Surrogate-model predictions

4H-SiC in P6₃mc, vanadium-for-silicon substitution adjacent to a vanadium-for-silicon substitution
functional: ML-HSE06
remark: shallow levels aren't counted
E(1-/2-) - E_VBM: 2.59 eV